Values estimated by a neural network for possibly hypothetical materials:

Task: estimate the ML-HSE06+SOC result for the junction between ZnSe0.4375S0.5625 and Al0.125Ga0.875As0.625P0.375 on AlP0.875Sb0.125(001) (remark: this method failed a lab check).
Answer: VBO (ZnS0.5625Se0.4375 relative to Al0.125Ga0.875As0.625P0.375) -1.00 eV

Task: estimate the ML-r²SCAN+rVV10 with HSE06 band edges result for InS(010) (Pnnm)/RbI(100) (Fm-3m).
Answer: VBO (InS relative to RbI) 0.38 eV

Task: estimate the ML-r2SCAN result for YScSiTe (space group Immm).
Answer: formation energy from the elements -1.16 eV per atom

Task: estimate the ML-r²SCAN+rVV10 result for C3H16Cd2N2O14S3 (space group P-1).
Answer: estimated E_g 5.09 eV

Task: estimate the ML-r²SCAN+rVV10 result for the (103) ZrGeO4 surface (space group I4_1/a, no. 88).
Answer: γ_surf 1.80 J/m²

Task: estimate the ML-r²SCAN with HSE06 band edges result for Si on Ga's site in GaAl3N4 (space group Pmn21) (remark: further charges may be stable).
Answer: (+1/0) donor level above the valence band 4.94 eV

Task: estimate the ML-r²SCAN+rVV10 with HSE06 band edges result for BaSiO3(001) (P2_12_12_1)/ScAuSn(110) (F-43m).
Answer: VBO (BaSiO3 relative to ScAuSn) -4.68 eV

Q: What does ML-r2SCAN give for the (11-23) Ir3Sr2O8 surface (space group R-3m, no. 166)?
A: The γ_surf is 1.09 J/m².

Task: estimate the ML-r2SCAN result for BaHf7AsO16 (space group P1).
Answer: formation energy from the elements -3.44 eV per atom

Task: estimate the ML-r²SCAN+rVV10 with HSE06 band edges result for Sn(100) on Zr-ended SrZrO3(010) (orthorhombic perovskite structure).
Answer: electron Schottky barrier 1.74 eV

Task: estimate the ML-r2SCAN result for InAlAs2(110) with a Nb2Se3 overlayer.
Answer: interfacial energy 0.74 J/m²

Task: estimate the ML-r2SCAN result for CuPd2Ni2 (space group I4/mmm, no. 139).
Answer: B_0 186 GPa